largely disordered Y3Rh on amorphous HfSiO4 with 2 O/nm² between them | ML-DFT (r2SCAN) (remark: a learned potential made the glass; this method failed a lab check) | metal gate effective work function: 3.68 eV